Surrogate-model predictions

| crystal | method | remark | result |
|---|---|---|---|
| MgBe₂N₂(101̄1) [P3̄m1]/AlP(100) [F4̄3m] junction | estimated r2SCAN+rVV10 | - | work of separation (WoS) 1.1 J/m^2 |
| Im-3m Nb(110) on Pnnm Zr2Se(100) | estimated r2SCAN+rVV10 | - | work of separation (WoS) 2.9 J/m^2 |
| In₄Se₃(010) [Pnnm]/ThOSe(001) [P4/nmm] junction | estimated r2SCAN+rVV10 | - | work of separation (WoS) 0.4 J/m^2 |
| ZrSi₂(010) [Cmcm]/FeAs₂(101) [Pnnm] junction | estimated r2SCAN+rVV10 | this method failed a lab check: work of separation | work of separation (WoS) 3 J/m^2 |
| Fm-3m TaN(100) on P6/mmm LaGa2(10-11) | estimated r2SCAN+rVV10 | - | work of separation (WoS) 1.7 J/m^2 |
| I4/mmm Pt2Si(112) on P63/mmc Ru(0001) | estimated r2SCAN+rVV10 | - | work of separation (WoS) 3.9 J/m^2 |
| CuAl₂(101) [I4/mcm]/VN(100) [Fm3̄m] junction | estimated r2SCAN+rVV10 | - | work of separation (WoS) 1.6 J/m^2 |
| Na(110) [Im3̄m]/MgAg(110) [Pm3̄m] junction | estimated r2SCAN+rVV10 | - | work of separation (WoS) 1 J/m^2 |
| Pm-3m MgAu(100) on Fm-3m Pt(110) | estimated r2SCAN+rVV10 | - | work of separation (WoS) 4 J/m^2 |
| I4/mcm W2B(211) on P63/mmc AgAlO2(10-10) | estimated r2SCAN+rVV10 | this method failed a lab check: work of separation | work of separation (WoS) 2.2 J/m^2 |
| Ba(110) on top of Ga₂O₃(112̄0) (corundum type) | estimated r2SCAN+rVV10 | this method failed a lab check: a work of adhesion's change between two substrates | interfacial cleavage energy 2.1 J/m^2 |
| Nb₂GaC(0001) [P6₃/mmc]/La₂SiO₅(010) [P2₁/c] junction | estimated r2SCAN+rVV10 | this method failed a lab check: work of separation | work of separation (WoS) 1.5 J/m^2 |
| Fm-3m Pt(111) on I4/mcm Fe2B(101) | estimated r2SCAN+rVV10 | - | work of separation (WoS) 4.5 J/m^2 |
| Cu₃TaTe₄(110) [P4̄3m]/ScAlN₂(010) [Pmc2₁] [wurtzite (10-10)] junction | estimated r2SCAN+rVV10 | - | work of separation (WoS) 1.2 J/m^2 |
| Ta₃Al₂C(110) [P4₁32]/Ca(100) [Fm3̄m] junction | estimated r2SCAN+rVV10 | - | work of separation (WoS) 2.3 J/m^2 |
| Pa-3 PdAs2(110) on P-6m2 LiPd(10-10) | estimated r2SCAN+rVV10 | - | work of separation (WoS) 2.2 J/m^2 |